Estimated by a model fitted to DFT

ζ-Fe2N-type W2C (101) covered by orthorhombic WTe2 (001)
functional: estimated r2SCAN+rVV10
ideal work of separation: 1.83 J/m2

tetragonal BaZrN2 (001) covered by MAX-phase Zr2InN (0001)
functional: estimated r2SCAN+rVV10
remark: this method failed a lab check: work of separation
ideal work of separation: 1 J/m2

cubic BaS (100) covered by cubic GaP (110)
functional: estimated r2SCAN+rVV10
ideal work of separation: 0.42 J/m2

CoAl(110) on HfGeO4(112) (scheelite structure)
functional: estimated r2SCAN+rVV10
remark: this method failed a lab check: a work of adhesion's change between two substrates
ideal work of separation: 2.21 J/m2

Sb (0001) deposited on diamond-structured C (110)
functional: estimated r2SCAN+rVV10
remark: this method failed its lab check
ideal work of separation: 1.81 J/m2

inverse perovskite Ti3AlN (110) covered by tetragonal CrO2 (110)
functional: estimated r2SCAN+rVV10
ideal work of separation: 5.32 J/m2

cubic perovskite RbCaF3 (100) covered by hexagonal ZrNi3 (0001)
functional: estimated r2SCAN+rVV10
remark: this method failed a lab check: work of separation
ideal work of separation: 1.07 J/m2

cubic Tl2PtCl6 (110) covered by cubic LuPd (100)
functional: estimated r2SCAN+rVV10
remark: this method failed a lab check: work of separation
ideal work of separation: 2.49 J/m2

P42/nmc HfO2(100) on P41212 SiO2(100)
functional: estimated r2SCAN+rVV10
ideal work of separation: 3.04 J/m2

Ti (0001) deposited on Nb2O5 (111)
functional: estimated r2SCAN+rVV10
remark: this method failed a lab check: a work of adhesion's change between two substrates
ideal work of separation: 3.82 J/m2

Ir (001) deposited on TaSi2 (0001)
functional: estimated r2SCAN+rVV10
remark: this method has passed no lab check, and failed one on pairs that react
ideal work of separation: 5.74 J/m2

Sr (111) deposited on TiAl-terminated Ti3AlC (111)
functional: estimated r2SCAN+rVV10
remark: this method has passed no lab check, and failed one on pairs that react
ideal work of separation: 1.66 J/m2

Fm-3m Cu(111) on Pnnm CaCl2(110)
functional: estimated r2SCAN+rVV10
remark: this method failed a lab check: work of separation
ideal work of separation: 0.45 J/m2

Fm-3m Th(111) on P6/mmm SrPd5(11-21)
functional: estimated r2SCAN+rVV10
ideal work of separation: 3.69 J/m2

HfO2 (011) (Pbca) covered by tetragonal Ta5Si3 (101)
functional: estimated r2SCAN+rVV10
remark: this method failed a lab check: work of separation
ideal work of separation: 2.35 J/m2

wolframite-type InNbO4 (010) covered by tetragonal CaMoO4 (112)
functional: estimated r2SCAN+rVV10
ideal work of separation: 0.95 J/m2